Output of a DFT surrogate for materials that may not exist (not simulated directly):

We ran ML-r2SCAN on GaTa4Te8 in R3m and found that its ΔEf is -0.4 eV atom⁻¹.
When amorphous Zr₀.₃₇Ti₀.₃₄Ni₀.₂₉ is calculated with ML-r2SCAN (remark: a learned potential made the glass), the energy of formation ΔEf is -0.1 eV atom⁻¹.